All values below are estimates from a machine-learned model of what the named method would give, not calculations or measurements. Some random noise has been added.

Surrogate r²SCAN | Se occupying one Ge site at the junction of Pt2Sn3 (relaxed from COD 1522860) and Ge (110) (remark: an idealized interface) | segregation energy (best interface site versus semiconductor bulk, negative values favour pile-up) | about -2.5 eV
Surrogate HSE06 predicts the binding energy (positive if they attract) (between neutral defects) for a N_i-Ti_i pair in hexagonal La2O3 to be 5.0 eV.
In the case of MoAl5 on Ge (111) with one O atom in an interstitial position at the interface (remark: an idealized interface), the interface segregation energy (lowest-energy interface site minus semiconductor bulk site) from surrogate r²SCAN is -2.02 eV.
As for Mn at an interstitial site trapped by a cluster of two Ga substituted next to a vacancy in silicon, the incremental binding energy (separate cluster and interstitial minus the combined complex, all neutral) with surrogate HSE06 comes out at 2.38 eV.
Note on the (B<sub>Ga</sub>–O<sub>i</sub>) defect complex in GaP (gallium monophosphide): pair binding energy (positive means attraction) for neutral defects with surrogate HSE06 is about 1.14 eV.
The surrogate HSE06 functional places the E_bind (neutral defects, energy released on pairing) for Sc on Zr's site next to interstitial F in ZrSiO4 (I41/amd) at 1.08 eV.
The relaxed work of separation (impurity left on the energetically preferred surface) that surrogate r2SCAN+rVV10 assigns to Ir (111) in contact with Na2O (111) across an interface containing S at 11.5 atoms per nm² (remark: this method failed a lab check: a work of adhesion's change between two substrates) is about 0.9 J m-2.
The short answer is that the surrogate HSE06 binding energy (positive means attraction) for neutral pair from neutral constituents for the Sb-H pair (Sb_As–H_i) in zinc blende AlAs is 0.1 eV.
Applied to the complex formed by the hydrogen interstitial and the iron interstitial (H_i–Fe_i) in rutile O2Ti (#136), surrogate HSE06 gives the association energy (neutral defects, energy cost of separating the pair) as 0.57 eV.
Turning to corundum-structured Al2O3 (0001) coated with Sn (100), with 1.33 ML of F at the boundary (remark: not checked against measurements), the surrogate r²SCAN interfacial work of separation amounts to 1.31 J m-2.
The entry for the C_Si substitutional defect sitting between the Y3Au2 film and the Si (001) surface (remark: an idealized interface) records the surrogate r²SCAN segregation energy per dopant atom as -1.4 eV.
System: W on Ti's site next to interstitial Pt in anatase TiO2 (I41/amd); functional: surrogate HSE06; pair binding energy (neutral defects, isolated defects minus complex): 2.4 eV.
For a Cl substitutional on As next to a Ru substitutional on Ga (Cl<sub>As</sub>–Ru<sub>Ga</sub>) in GaAs, we find the surrogate HSE06 binding energy (positive if they attract) (between neutral defects) to be 0.6 eV.
Next is an interface between ErSi and SiGe (001) containing the B_Si substitutional defect (remark: an idealized interface), where surrogate r²SCAN puts the dopant segregation energy (best interface site relative to the semiconductor interior, negative if the interface is preferred) at about -0.4 eV.
Evaluating the binding energy (positive if they attract) (between neutral defects) for a S$_\text{O}$-Sc$_\text{i}$ pair in hexagonal lanthanum oxide with surrogate HSE06 gives 0.21 eV.
Applied to the Na interstitial at the plane of contact between Rh2P and SiGe (110) (remark: an idealized interface), surrogate r²SCAN gives the interface segregation energy (referenced to the dopant inside the semiconductor, negative if the best interface site attracts it) as about -1.07 eV.
